Surrogate-model predictions:

We ran ML-r²SCAN on Mg5Ru6Sn [Cmmm] and found that its predicted electronic band gap Eg with SOC included is 0.00 eV.

When Yb2Ru2S7 [Fd-3m] is calculated with ML-r²SCAN, the predicted electronic band gap Eg with SOC included is 0.00 eV.

We ran ML-r²SCANh on BaAu8Si7S16 [R-3m] and found that its predicted electronic band gap Eg with SOC included is 2.38 eV.

We ran ML-r²SCAN+rVV10 on RbAlSnSe3 [Cmcm] and found that its predicted electronic band gap Eg with SOC included is 1.57 eV.

When CsKSe [P4/nmm] is calculated with ML-r²SCAN+rVV10, the predicted electronic band gap Eg with SOC included is 2.48 eV.

When C17H11NO4 [P-1] is calculated with ML-HSE, the predicted electronic band gap Eg with SOC included is 2.90 eV.

When AgBi(SO4)2 [C2/m] is calculated with ML-r²SCAN, the predicted electronic band gap Eg with SOC included is 2.62 eV.

When WNbFeAl [F-43m] is calculated with ML-r²SCAN, the predicted electronic band gap Eg with SOC included is 0.01 eV.

When KCrUO6(AsO3) [P21/c] is calculated with ML-HSE, the predicted electronic band gap Eg with SOC included is 3.69 eV.

When Fr2WF5 [P4/mmm] is calculated with ML-r²SCAN+U, the predicted electronic band gap Eg with SOC included is 2.66 eV.

We ran ML-HSE on CuFe2GaTe4 [I-42m] and found that its predicted electronic band gap Eg with SOC included is 1.45 eV.

When La7Ru2Sn2 [Imm2] is calculated with ML-r²SCAN, the predicted electronic band gap Eg with SOC included is 0.00 eV.

When KC2N2I [C2/m] is calculated with ML-r²SCAN+rVV10, the predicted electronic band gap Eg with SOC included is 4.47 eV.

We ran ML-r²SCAN on Y7Ru2Bi2 [Imm2] and found that its predicted electronic band gap Eg with SOC included is 0.00 eV.

When Sr5Ca2Zr7(BO3)14 [P-1] is calculated with ML-PBE0, the predicted electronic band gap Eg with SOC included is 7.03 eV.

We ran ML-HSE on Sc3Tl3O8 [C2/c] and found that its predicted electronic band gap Eg with SOC included is 2.24 eV.